Surrogate-model predictions

Compound  Method  Remark  Result
P4/nmm LaOBr(001) on top of Fm3̄m SrO(100)  ML-r²SCAN+rVV10  -  ideal work of separation (W_sep) 0.3 J/m^2
Cmcm HfTe₅(010) on top of Cmcm YSi(001)  ML-r²SCAN+rVV10  -  ideal work of separation (W_sep) 1 J/m^2
Pnma CuSbS₂(001) on top of P4/nmm PbClF(001)  ML-r²SCAN+rVV10  -  ideal work of separation (W_sep) 0.2 J/m^2
Pmmn Cu3Sn(100) on Fd-3m Ge(111)  ML-r²SCAN+rVV10  this method failed a lab check: work of separation  ideal work of separation (W_sep) 1.7 J/m^2
Im3̄m V(110) on top of R3̄m B(101̄1)  ML-r²SCAN+rVV10  this method failed a lab check: work of separation  ideal work of separation (W_sep) 5.2 J/m^2
P4/mmm MnAl(001) on top of P6̄2m TaN(112̄0)  ML-r²SCAN+rVV10  -  ideal work of separation (W_sep) 3.5 J/m^2
Sr-terminated SrVO₃(001)–Ag(111) interface  ML-r²SCAN+rVV10  this method has passed no lab check, and failed one on pairs that react  separation work 0.9 J/m^2
Im3̄m Nb(110) on top of F4̄3m ZnTe(110)  ML-r²SCAN+rVV10  this method failed a lab check: work of separation  ideal work of separation (W_sep) 1.9 J/m^2
Pnma BaCu₂S₂(001) on top of C2/c Y₂SiO₅(111̄)  ML-r²SCAN+rVV10  -  ideal work of separation (W_sep) 1.3 J/m^2
P4/mmm Sr₂Nb₅O₉(001) on top of I4/mmm Rb₂HgO₂(001)  ML-r²SCAN+rVV10  this method failed a lab check: work of separation  ideal work of separation (W_sep) 1.8 J/m^2
Pm3̄m YPd₃(111) on top of Fm3̄m Na₂O(111)  ML-r²SCAN+rVV10  this method failed a lab check: work of separation  ideal work of separation (W_sep) 0.9 J/m^2
Fm3̄m Cu(110) on top of Fm3̄m Pd(110)  ML-r²SCAN+rVV10  -  ideal work of separation (W_sep) 3.6 J/m^2
Pm3̄m BaMoO₃(111) on top of I4/mmm HfH₂(101)  ML-r²SCAN+rVV10  -  ideal work of separation (W_sep) 2.2 J/m^2
P4/mmm MnPt(101) on top of P6₃/mmc WS₂(0001)  ML-r²SCAN+rVV10  this method failed a lab check: work of separation  ideal work of separation (W_sep) 0.8 J/m^2
Pa3̄ RuSe₂(100) on top of Amm2 KNbO₃(100)  ML-r²SCAN+rVV10  -  ideal work of separation (W_sep) 0.4 J/m^2
Pm3̄n Nb₃Pt(110) on top of I4̄2d CuInTe₂(110)  ML-r²SCAN+rVV10  this method failed a lab check: work of separation  ideal work of separation (W_sep) 2.6 J/m^2
Fm-3m Al(111) on I4/mcm Ta2Ni(211)  ML-r²SCAN+rVV10  -  ideal work of separation (W_sep) 4.2 J/m^2
Pm-3m ZrRu(100) on R-3m BaNiF6(10-10)  ML-r²SCAN+rVV10  this method failed a lab check: work of separation  ideal work of separation (W_sep) 5.8 J/m^2
Pbcn W₂C(010) on top of Fm3̄m ZrO₂(110)  ML-r²SCAN+rVV10  this method failed a lab check: work of separation  ideal work of separation (W_sep) 2.7 J/m^2
P6₃/mmc Tb(0001) on top of R3̄m PtCoO₂(011̄2)  ML-r²SCAN+rVV10  -  ideal work of separation (W_sep) 4.2 J/m^2
R3̄m Bi(011̄5) on top of Cmce Ga(100)  ML-r²SCAN+rVV10  -  ideal work of separation (W_sep) 0.8 J/m^2
Pm-3n V3Sn(110) on Cmce Ga(111)  ML-r²SCAN+rVV10  -  ideal work of separation (W_sep) 4.6 J/m^2
P6₃mc AlN(101̄0) on top of Fm3̄m K₂O(111)  ML-r²SCAN+rVV10  -  ideal work of separation (W_sep) 0.9 J/m^2
Cmcm VB(010) on top of P6₃/mmc WSe₂(0001)  ML-r²SCAN+rVV10  this method failed a lab check: work of separation  ideal work of separation (W_sep) 1.9 J/m^2